Ca2Nb2O7 [P-31m] was studied in ML-HSE, where its estimated electronic band gap equals 6.07 eV. Within ML-HSE, Mg2BaN2 [P6_3/mmc] is found to have an estimated electronic band gap of 1.98 eV. Within ML-HSE, Bi4AgLa5O14 [I4_132] is found to have an estimated electronic band gap of 3.24 eV. Within ML-HSE, ZrIn2ZnO6 [P1] is found to have an estimated electronic band gap of 3.70 eV. NpLi6O6 [R-3m] was studied in ML-HSE, where its estimated electronic band gap equals 4.16 eV. Within ML-HSE, AlCd2AgSe4 [I-42m] is found to have an estimated electronic band gap of 1.85 eV. Within ML-HSE, SrSb2F12 [R-3] is found to have an estimated electronic band gap of 7.56 eV. Cr2CaF12 [R-3] was studied in ML-HSE, where its estimated electronic band gap equals 2.71 eV.